A fitted model's guesses for materials that may not exist

We ran ML-DFT-r2SCAN on amorphous Hf86W14 oxide (remark: a learned potential made the glass) and found that its static dielectric constant ε_0 is 17.4.
When the BaTiSi₃O₉(0001) [P6̄c2]/InP(111)B [F4̄3m] interface is calculated with ML-r²SCAN+rVV10 with HSE06 band edges, the valence band lineup (BaTiSi₃O₉ measured from InP) is -2.61 eV.
We ran ML-DFT-r2SCAN on Cs₂AmO₄ [I4/mmm, #139] (for T = 300 K) and found that its isotope-pure lattice thermal conductivity (LTC) is 2.84 W m-1 K-1.
We ran ML-DFT-r2SCAN on ZrNbAs [Pnma, #62] and found that its E_form is -0.98 eV/atom.
We ran ML-DFT-r2SCAN on GeSi₂S₆ [C2/c, #15] and found that its estimated E_g is 2.27 eV.
When RbAsS₂ [Cc, #9] is calculated with ML-DFT-r2SCAN, the bulk modulus K is 12.6 GPa.
We ran ML-r²SCAN+rVV10 on amorphous Pb28Si27Se45 (remark: a learned potential made the glass) and found that its per-atom formation energy is -0.30 eV/atom.
We ran ML-r²SCAN+rVV10 with HSE06 band edges on Si-site Cr in InSiS₃ [P3̄1m, #162] (remark: further charges may be stable) and found that its trap level E_t − E_v (0/−1) is 1.48 eV.